Machine-learning estimates, not calculations

[estimated r²SCAN+rVV10] TiSi2(010) [Fddd]/CdGeAs2(110) [I-42d] (remark: this method failed a lab check: work of separation): interface separation energy = 1.57 J m⁻²
[estimated r²SCAN+rVV10] Pt(100) [Fm-3m]/TiSi2(111) [Fddd]: interface separation energy = 4.76 J m⁻²
[estimated r²SCAN+rVV10] TiN(100) [Fm-3m]/Pd2Ge(10-10) [P-62m]: interface separation energy = 1.93 J m⁻²
[estimated r²SCAN+rVV10] Ir3Si(001) [I4/mcm]/Sr4As2O(001) [I4/mmm] (remark: this method failed a lab check: work of separation): interface separation energy = 1.99 J m⁻²